Machine-learning estimates, not calculations

At the estimated HSE level, a vanadium interstitial neighboring a S atom occupying a N lattice site in GaN (remark: shallow levels aren't counted) shows a transition level ε(3+/2+) measured from the VBM of 1.48 eV.
According to ML-estimated HSE, C on Al's site next to Cd on Al's site in alpha-Al2O3 (space group R-3c) (remark: shallow levels aren't counted) has a transition level ε(2+/+) measured from the VBM of 0.53 eV.
According to ML-estimated HSE, an Y atom occupying a Sc lattice site neighboring a C atom occupying a Sc lattice site in C-type O$_{3}$Sc$_{2}$ (remark: shallow levels aren't counted) has a transition level ε(+/-) measured from the VBM of 4.22 eV.
At the ML-predicted HSE level, a Fe interstitial neighboring a Ge atom occupying a Zr lattice site in monoclinic HfO$_{4}$Zr (space group Pc, monoclinic) (ordered alloy) (remark: shallow levels aren't counted) shows a transition level ε(2+/+) measured from the VBM of 2.68 eV.
According to ML-estimated HSE, a substitutional Bi atom neighboring a substitutional B atom in cubic C (space group Fd$\bar{3}$m, cubic) (remark: shallow levels aren't counted) has a transition level ε(0/-) measured from the VBM of 4.75 eV.
According to ML-HSE, interstitial Cu next to interstitial Si in diamond cubic Si (space group Fd-3m) (remark: shallow levels aren't counted) has a transition level ε(2+/+) measured from the VBM of 0.12 eV.
According to ML-estimated HSE, a F interstitial neighboring a substitutional Cl atom in Ge (remark: shallow levels aren't counted) has a transition level ε(2+/0) measured from the VBM of 0.53 eV.
At the ML-estimated HSE level, a F interstitial neighboring a vacancy on the C sublattice in 4H-CSi (space group P6$_{3}$mc, hexagonal) (remark: shallow levels aren't counted) shows a transition level ε(0/-) measured from the VBM of 2.34 eV.
At the estimated HSE level, a C interstitial neighboring a Hf atom occupying a Zn lattice site in OZn (remark: shallow levels aren't counted) shows a transition level ε(3+/2+) measured from the VBM of 0.53 eV.
At the estimated HSE level, Ga on Ge's site next to interstitial Cu in α-quartz GeO2 (space group P3121) (remark: shallow levels aren't counted) shows a transition level ε(+/0) measured from the VBM of 2.08 eV.
According to ML-predicted HSE, a Sc atom occupying a Ce lattice site neighboring a Mg atom occupying a Ce lattice site in fluorite CeO$_{2}$ (remark: shallow levels aren't counted) has a transition level ε(+/0) measured from the VBM of 0.89 eV.
At the ML-estimated HSE level, a La atom occupying a Ga lattice site neighboring a Ca atom occupying a Ga lattice site in AsGa (remark: shallow levels aren't counted) shows a transition level ε(0/-) measured from the VBM of 0.11 eV.
At the ML-predicted HSE level, a Zn atom occupying a Ga lattice site neighboring a Ta atom occupying a Ga lattice site in beta-Ga$_{2}$O$_{3}$ (remark: shallow levels aren't counted) shows a transition level ε(+/0) measured from the VBM of 3.79 eV.
At the ML-HSE level, a Co interstitial neighboring an Ag atom occupying a B lattice site in hexagonal BN (remark: shallow levels aren't counted) shows a transition level ε(0/-) measured from the VBM of 2.43 eV.
At the surrogate HSE level, a F interstitial neighboring a vacancy on the Ga sublattice in GaP (remark: shallow levels aren't counted) shows a transition level ε(0/-) measured from the VBM of 0.71 eV.
At the estimated HSE level, a vacancy on the O sublattice neighboring an I atom occupying an O lattice site in A-type La$_{2}$O$_{3}$ (remark: shallow levels aren't counted) shows a transition level ε(5+/3+) measured from the VBM of 0.59 eV.